{"formula": "P-6m2 MoP(10-10) on Pm-3m TlCl(100)", "xc": "ML-r2SCAN+rVV10 with HSE06 band edges", "remark": "this method failed a lab check", "φBn [eV]": 1.80}
{"formula": "trigonal Si3N4(10-10) covered by LaRh2(110)", "xc": "ML-r2SCAN+rVV10 with HSE06 band edges", "remark": "this method failed a lab check", "φBn [eV]": 3.90}
{"formula": "Pm-3n V3Sb(110) on Pa-3 MgSe2(100)", "xc": "ML-r2SCAN+rVV10 with HSE06 band edges", "remark": "this method failed a lab check", "φBn [eV]": 1.27}
{"formula": "Fm-3m YH2(111) on Pnma K2SO4(100)", "xc": "ML-r2SCAN+rVV10 with HSE06 band edges", "remark": "this method failed a lab check", "φBn [eV]": 2.03}
{"formula": "ThS2(001) covered by TbHg(100), lattice match 2", "xc": "ML-r2SCAN+rVV10 with HSE06 band edges", "remark": "this method failed a lab check; 4f levels left out", "φBn [eV]": -0.22}
{"formula": "KBrO3(11-20) covered by YB6(110)", "xc": "ML-r2SCAN+rVV10 with HSE06 band edges", "remark": "this method failed a lab check", "φBn [eV]": 1.78}
{"formula": "rhombohedral MoS2(0001) covered by Mo2N(001)", "xc": "ML-r2SCAN+rVV10 with HSE06 band edges", "remark": "this method failed a lab check", "φBn [eV]": 0.44}
{"formula": "P63/mmc CuS(0001) on P21/c ZrO2(11-1)", "xc": "ML-r2SCAN+rVV10 with HSE06 band edges", "remark": "this method failed a lab check", "φBn [eV]": 1.25}
{"formula": "I4/mmm VNi3(001) on Fd-3m C(100)", "xc": "ML-r2SCAN+rVV10 with HSE06 band edges", "remark": "this method failed a lab check", "φBn [eV]": 4.30}
{"formula": "Bi2Te2Se(0001) covered by hexagonal NbN(10-10)", "xc": "ML-r2SCAN+rVV10 with HSE06 band edges", "remark": "this method failed a lab check", "φBn [eV]": 0.18}
{"formula": "SrMg2Sb2(10-11) covered by Ti5Si3(10-10)", "xc": "ML-r2SCAN+rVV10 with HSE06 band edges", "remark": "this method failed a lab check", "φBn [eV]": 0.21}
{"formula": "Pm-3m Sc3InN(111) on P4/nmm LaSF(001)", "xc": "ML-r2SCAN+rVV10 with HSE06 band edges", "remark": "this method failed a lab check", "φBn [eV]": -0.31}
{"formula": "Fd-3m TiW(100) [bcc (100)] on R-3m MgCN2(01-12)", "xc": "ML-r2SCAN+rVV10 with HSE06 band edges", "remark": "this method failed a lab check", "φBn [eV]": 1.61}
{"formula": "I4/mcm Ta2Si(101) on Cmc21 Bi2SiO5(100)", "xc": "ML-r2SCAN+rVV10 with HSE06 band edges", "remark": "this method failed a lab check", "φBn [eV]": 1.24}
{"formula": "MoSe2(0001) covered by ThP(100)", "xc": "ML-r2SCAN+rVV10 with HSE06 band edges", "remark": "this method failed a lab check", "φBn [eV]": 0.33}
{"formula": "CdO(100) covered by YbSi2(11-21), lattice match 2", "xc": "ML-r2SCAN+rVV10 with HSE06 band edges", "remark": "this method failed a lab check", "φBn [eV]": -1.01}
{"formula": "Cu2MgSiS4(110) covered by Cu3Sn(001)", "xc": "ML-r2SCAN+rVV10 with HSE06 band edges", "remark": "this method failed a lab check", "φBn [eV]": 1.95}
{"formula": "Pm-3m FeNi3(110) on Ibam SiSe2(110)", "xc": "ML-r2SCAN+rVV10 with HSE06 band edges", "remark": "this method failed a lab check", "φBn [eV]": 0.75}
{"formula": "I4/mcm W5Si3(101) on R-3c GaF3(01-12)", "xc": "ML-r2SCAN+rVV10 with HSE06 band edges", "remark": "this method failed a lab check", "φBn [eV]": 1.45}
{"formula": "InP(110) covered by Li(110)", "xc": "ML-r2SCAN+rVV10 with HSE06 band edges", "remark": "this method failed a lab check", "φBn [eV]": 0.05}
{"formula": "ZnSnAs2(110) covered by bcc W(111)", "xc": "ML-r2SCAN+rVV10 with HSE06 band edges", "remark": "this method failed a lab check", "φBn [eV]": 0.15}
{"formula": "MgGeN2(010) covered by VNi3(001)", "xc": "ML-r2SCAN+rVV10 with HSE06 band edges", "remark": "this method failed a lab check", "φBn [eV]": 1.48}
{"formula": "AlSb(110) covered by Zr2Se(010)", "xc": "ML-r2SCAN+rVV10 with HSE06 band edges", "remark": "this method failed a lab check", "φBn [eV]": 0.91}
{"formula": "SrMg2Bi2(0001) covered by Cu(111)", "xc": "ML-r2SCAN+rVV10 with HSE06 band edges", "remark": "this method failed a lab check", "φBn [eV]": 0.38}
{"formula": "hexagonal Si3N4(10-10) covered by TaAs(101)", "xc": "ML-r2SCAN+rVV10 with HSE06 band edges", "remark": "this method failed a lab check", "φBn [eV]": 3.62}
{"formula": "P63/mmc Ti(0001) on I-42d MgSiAs2(101)", "xc": "ML-r2SCAN+rVV10 with HSE06 band edges", "remark": "this method failed a lab check", "φBn [eV]": 0.67}
{"formula": "tetragonal ZrO2(001) covered by TiN(100)", "xc": "ML-r2SCAN+rVV10 with HSE06 band edges", "remark": "this method failed a lab check", "φBn [eV]": 0.86}
{"formula": "Sr2ZnN2(001) covered by Ti2O(0001)", "xc": "ML-r2SCAN+rVV10 with HSE06 band edges", "remark": "this method failed a lab check", "φBn [eV]": 0.65}
{"formula": "LaSF(001) covered by Al(100)", "xc": "ML-r2SCAN+rVV10 with HSE06 band edges", "remark": "this method failed a lab check", "φBn [eV]": -0.23}
{"formula": "GaO2H(100) covered by Ru5Si3(010)", "xc": "ML-r2SCAN+rVV10 with HSE06 band edges", "remark": "this method failed a lab check", "φBn [eV]": 0.93}
{"formula": "Li3Sb(111) covered by Tl(0001)", "xc": "ML-r2SCAN+rVV10 with HSE06 band edges", "remark": "this method failed a lab check", "φBn [eV]": 0.83}
{"formula": "monoclinic HfZrO4(001) [ferroelectric hafnia (100)] covered by MoP2(010)", "xc": "ML-r2SCAN+rVV10 with HSE06 band edges", "remark": "this method failed a lab check", "φBn [eV]": 1.50}